Approximate values from a learned model (not first-principles results)

We ran ML-r2SCAN on CoP [Cmmm] and found that its strongest infrared line is 332 cm-1.

When Bi8TiS8 [Fm-3m] is calculated with ML-r2SCAN, the Debye temperature is 175 K.

We ran ML-r2SCAN on monoclinic intermetallic Ba3Sr24LaBi8 [C2/m] and found that its elastic constant (C11) is 35 GPa.

We ran ML-r2SCAN+rVV10 on HgZn2Te3 [Cc] (at 300 K) and found that its frequency below which heat is carried (50%) is 20 cm-1.

When tetragonal Hf19Mg3B2N17 [I-4m2] is calculated with ML-r2SCAN, the density is 13 g/cm³.

When rhombohedral LiSbSe2 [R-3m] is calculated with ML-r2SCAN, the electron mass (in the ab plane) is 0.17 m_e.

When Y9MgFe2Cu3Sn6 [P4/mmm] is calculated with ML-r2SCAN, the cohesive energy with spin-orbit coupling is 4.2 eV/atom.

We ran ML-r2SCAN on orthorhombic magnesium beryllium oxide Mg3BeO4 [Pmn2_1] and found that its minimum lattice thermal conductivity is 2.2 W/(m K).